amorphous Al85Ca15 oxide
functional: ML-r2SCAN+rVV10
remark: a learned potential made the glass
density: 3.05 g/cm³

Te22Ba14.6B1.9O61.5 glass
functional: ML-r2SCAN+rVV10
remark: a learned potential made the glass
density: 5.23 g/cm³

Si18.2Al18.2O63.6 glass
functional: ML-r2SCAN+rVV10
remark: a learned potential made the glass
density: 2.58 g/cm³

Si24.3Zr7La5.5O47.3N15.8 glass
functional: ML-r2SCAN+rVV10
remark: a learned potential made the glass
density: 3.84 g/cm³

Al29.9Si7.5Na2O60.7 glass
functional: ML-r2SCAN+rVV10
remark: a learned potential made the glass
density: 2.93 g/cm³

barium-niobium-tantalum glass (60 at.% Ba, 25 at.% Nb and 15 at.% Ta)
functional: ML-DFT-r2SCAN
remark: a learned potential made the glass
density: 5.40 g/cm³

silicon-arsenic-tellurium glass (38 at.% Si, 20 at.% As and 42 at.% Te)
functional: ML-r2SCAN+rVV10
remark: a learned potential made the glass
density: 4.23 g/cm³

amorphous W72Ti28 oxide
functional: ML-r2SCAN+rVV10
remark: a learned potential made the glass
density: 5.09 g/cm³

In21.2Sn9.8Zn5.9Ga2.4O60.8 glass
functional: ML-r2SCAN+rVV10
remark: a learned potential made the glass
density: 6.60 g/cm³

Al29.7Zr6.9Lu1.9O61.4 glass
functional: ML-r2SCAN+rVV10
remark: a learned potential made the glass
density: 4.05 g/cm³

sodium-molybdenum-boron glass (59 at.% Na, 9 at.% Mo and 32 at.% B)
functional: ML-DFT-r2SCAN
remark: a learned potential made the glass
density: 2.53 g/cm³

Ti24.4Nb6.5Y1.6O67.5 glass
functional: ML-r2SCAN+rVV10
remark: a learned potential made the glass
density: 4.19 g/cm³

Nb21.6Mg12.2O66.2 glass
functional: ML-r2SCAN+rVV10
remark: a learned potential made the glass
density: 4.33 g/cm³

nickel-nitrogen glass (88 at.% Ni and 12 at.% N)
functional: ML-DFT-r2SCAN
remark: a learned potential made the glass
density: 8.48 g/cm³

Ta23Zr6.5O70.5 glass
functional: ML-r2SCAN+rVV10
remark: a learned potential made the glass
density: 7.21 g/cm³

Sr23W13.5O63.5 glass
functional: ML-r2SCAN+rVV10
remark: a learned potential made the glass
density: 5.39 g/cm³

tin-gallium-germanium-tellurium glass (41 at.% Sn, 12 at.% Ga, 21 at.% Ge and 26 at.% Te)
functional: ML-r2SCAN+rVV10
remark: a learned potential made the glass
density: 5.74 g/cm³

phosphorus-selenium-sulfur glass (38 at.% P, 6 at.% Se and 56 at.% S)
functional: ML-r2SCAN+rVV10
remark: a learned potential made the glass
density: 2.45 g/cm³

amorphous Ag13Se62Te19S6
functional: ML-r2SCAN+rVV10
remark: a learned potential made the glass
density: 5.27 g/cm³

Mg40.5Al15O7.6N36.9 glass
functional: ML-r2SCAN+rVV10
remark: a learned potential made the glass
density: 2.79 g/cm³

germanium-silicon-tellurium glass (9 at.% Ge, 19 at.% Si and 72 at.% Te)
functional: ML-r2SCAN+rVV10
remark: a learned potential made the glass
density: 4.83 g/cm³

Ge20.3Ti8.5Ca6.8O64.4 glass
functional: ML-r2SCAN+rVV10
remark: a learned potential made the glass
density: 3.92 g/cm³

GeKOx glass (Ge:K = 72:28)
functional: ML-r2SCAN+rVV10
remark: a learned potential made the glass
density: 3.64 g/cm³

gallium-indium-phosphorus-selenium glass (18 at.% Ga, 16 at.% In, 41 at.% P and 25 at.% Se)
functional: ML-r2SCAN+rVV10
remark: a learned potential made the glass
density: 4.52 g/cm³

Si11.4B11.8Ca8.3Al7.9O60.6 glass
functional: ML-r2SCAN+rVV10
remark: a learned potential made the glass
density: 2.51 g/cm³

Al27.1Ba6Zr4.4Si2.4O60.2 glass
functional: ML-r2SCAN+rVV10
remark: a learned potential made the glass
density: 3.74 g/cm³

silicon lanthanum boron oxide glass (La/(Si+La+B) = 0.07, B/(Si+La+B) = 0.06)
functional: ML-r2SCAN+rVV10
remark: a learned potential made the glass
density: 2.50 g/cm³

iron-molybdenum-germanium-boron glass (68 at.% Fe, 13 at.% Mo, 9 at.% Ge and 10 at.% B)
functional: ML-DFT-r2SCAN
remark: a learned potential made the glass
density: 7.96 g/cm³

cobalt-niobium-iron-molybdenum glass (67 at.% Co, 15 at.% Nb, 10 at.% Fe and 8 at.% Mo)
functional: ML-DFT-r2SCAN
remark: a learned potential made the glass
density: 8.94 g/cm³

gallium-tellurium-selenium glass (24 at.% Ga, 73 at.% Te and 3 at.% Se)
functional: ML-r2SCAN+rVV10
remark: a learned potential made the glass
density: 5.44 g/cm³

iron-boron-phosphorus glass (76 at.% Fe, 10 at.% B and 14 at.% P)
functional: ML-DFT-r2SCAN
remark: a learned potential made the glass
density: 7.10 g/cm³

Si25.9Zn4.9Ti4.2O65 glass
functional: ML-r2SCAN+rVV10
remark: a learned potential made the glass
density: 2.62 g/cm³